Source of all values: a machine-learned model estimating the named method's output, not calculations or measurements. Some random noise has been added.

The surrogate DFT (r2SCAN) number for the best-site segregation energy (interface minus semiconductor interior) of interstitial B at the Pt₃Si/germanium(001) interface (remark: an idealized interface) is -3.5 eV.
Evaluating the energy of segregation (dopant at the optimal interface site minus dopant in the semiconductor) for one Te atom in place of a host Si atom at the interface of silicon(001) with an overlayer of dititanium nitride (remark: an idealized interface) with surrogate DFT (r2SCAN) gives -2.35 eV.
The surrogate hybrid DFT (HSE06) value of the binding energy (drop in energy from two distant neutral defects to one neutral pair) for the Ni adatom immediately neighbouring Bi on the Se sublattice in monolayer tungsten diselenide is about 1.6 eV.
The surrogate hybrid DFT (HSE06) value of the complex binding energy for neutral defects (isolated defects minus complex) for a defect pair of substitutional Sb on the Ga site and substitutional C on the N site in GaN (gallium mononitride) is 3.98 eV.
Checked the surrogate hybrid DFT (HSE06) pairing energy for neutral pair from neutral constituents (positive if bound) for the Ca-Au pair ($\mathrm{Ca_{Zn}}$–$\mathrm{Au_{i}}$) in wurtzite zinc oxide (P6$_3$mc, hexagonal) and got 0.4 eV.
